Estimates for ideal, clean interfaces

NbP (101) on cubic GaN (100)
functional: ML-estimated r2SCAN+rVV10
remark: this method failed a lab check: work of separation
W$_{sep}$: 3.6 J m-2

Fm-3m Cu(110) on Pnma SrZrO3(001)
functional: ML-estimated r2SCAN+rVV10
remark: this method failed a lab check: work of separation
W$_{sep}$: 1.2 J m-2

NbGe$_{2}$ (0001) on ThN (100)
functional: ML-estimated r2SCAN+rVV10
W$_{sep}$: 2.3 J m-2

Fm-3m Co(111) on Fm-3m Pd(110)
functional: ML-estimated r2SCAN+rVV10
W$_{sep}$: 3.5 J m-2

LaB$_{6}$ (111) on CuAu$_{3}$ (111)
functional: ML-estimated r2SCAN+rVV10
W$_{sep}$: 2 J m-2

LaCd (110) on Er$_{2}$O$_{2}$Se (0001)
functional: ML-estimated r2SCAN+rVV10
remark: this method failed a lab check: work of separation
W$_{sep}$: 1.5 J m-2

Rh$_{2}$P (111) on LaGa$_{2}$ (0001)
functional: ML-estimated r2SCAN+rVV10
W$_{sep}$: 2.7 J m-2

P-3m1 ZrS2(0001) on Fd-3m Si(100)
functional: ML-estimated r2SCAN+rVV10
W$_{sep}$: 0.8 J m-2

P63/mcm Sc5Si3(10-10) on P21/m Bi2In4S9(001)
functional: ML-estimated r2SCAN+rVV10
remark: this method failed a lab check: work of separation
W$_{sep}$: 2.9 J m-2

Ta (111) on Ti$_{2}$AlC (0001)
functional: ML-estimated r2SCAN+rVV10
W$_{sep}$: 4 J m-2

Ba$_{2}$ZnSb$_{2}$ (010) on BaSe$_{3}$ (100)
functional: ML-estimated r2SCAN+rVV10
W$_{sep}$: 0.7 J m-2

TiB$_{2}$ (10$\bar{1}$2) on β-W (110)
functional: ML-estimated r2SCAN+rVV10
W$_{sep}$: 4.7 J m-2

Ti$_{5}$Si$_{4}$ (001) on MgSe$_{2}$ (100)
functional: ML-estimated r2SCAN+rVV10
remark: this method failed a lab check: work of separation
W$_{sep}$: 2.8 J m-2

YPt$_{2}$ (110) on PtIn$_{2}$ (110)
functional: ML-estimated r2SCAN+rVV10
W$_{sep}$: 2.4 J m-2

Cs$_{2}$O (0001) on HfSe$_{3}$ (10$\bar{1}$)
functional: ML-estimated r2SCAN+rVV10
W$_{sep}$: 0.4 J m-2

FeS$_{2}$ (100) on BiGaO$_{3}$ (001)
functional: ML-estimated r2SCAN+rVV10
W$_{sep}$: 1.1 J m-2

BaO$_{2}$ (001) on NiO (100)
functional: ML-estimated r2SCAN+rVV10
W$_{sep}$: 0.8 J m-2

rhombohedral RbSmS2(0001) with a cubic Cs2PtCl6(100) overlayer
functional: ML-estimated r2SCAN+rVV10
W$_{sep}$: 0.5 J m-2

P42/mmc PtS(101) on Fm-3m LiCl(100)
functional: ML-estimated r2SCAN+rVV10
W$_{sep}$: 0.6 J m-2

Fm-3m GeTe(100) on Pnnm RuP2(010)
functional: ML-estimated r2SCAN+rVV10
W$_{sep}$: 1.2 J m-2

V (100) on ScNiBi (110)
functional: ML-estimated r2SCAN+rVV10
remark: this method failed a lab check: work of separation
W$_{sep}$: 2.6 J m-2

I4/mcm Hf2Si(001) on Cc Cu2GeSe3(010)
functional: ML-estimated r2SCAN+rVV10
remark: this method failed a lab check: work of separation
W$_{sep}$: 3.2 J m-2

Pt (100) on NbGe$_{2}$ (10$\bar{1}$0)
functional: ML-estimated r2SCAN+rVV10
W$_{sep}$: 4.5 J m-2

I4/mmm Hf3Te2(001) on R-3m RbSmO2(0001)
functional: ML-estimated r2SCAN+rVV10
remark: this method failed a lab check: work of separation
W$_{sep}$: 0.2 J m-2

P-4m2 Ga2AsP(001) [zincblende (100)] on P42/nmc Zn3P2(001)
functional: ML-estimated r2SCAN+rVV10
W$_{sep}$: 1.1 J m-2

Ag$_{2}$SiS$_{3}$ (10$\bar{1}$) on SrGa$_{2}$Te$_{4}$ (010)
functional: ML-estimated r2SCAN+rVV10
W$_{sep}$: 0.6 J m-2

Sc$_{5}$Si$_{3}$ (0001) on Zn (0001)
functional: ML-estimated r2SCAN+rVV10
W$_{sep}$: 2.3 J m-2

Fd-3m Bi2Ir2O7(110) on F-43m GaSb(110)
functional: ML-estimated r2SCAN+rVV10
remark: this method failed a lab check: work of separation
W$_{sep}$: 1.1 J m-2

P63/mmc Ru(10-10) on P63/mmc Pt2Si3(0001)
functional: ML-estimated r2SCAN+rVV10
W$_{sep}$: 4.2 J m-2

Cr$_{2}$AlC (0001) on CaO (100)
functional: ML-estimated r2SCAN+rVV10
remark: this method failed a lab check: work of separation
W$_{sep}$: 1.1 J m-2

TiIr$_{3}$ (100) on Fe (110)
functional: ML-estimated r2SCAN+rVV10
W$_{sep}$: 5.1 J m-2

Pt$_{2}$Te$_{3}$ (0001) on K$_{2}$S (111)
functional: ML-estimated r2SCAN+rVV10
remark: this method failed a lab check: work of separation
W$_{sep}$: 0.2 J m-2